{"compound": "Cd27Se8Te19(110)", "space_group": "F-43m, no. 216", "system": "from the bulk band edges", "method": "ML-r²SCAN+rVV10", "ionisation energy [eV]": 5.58}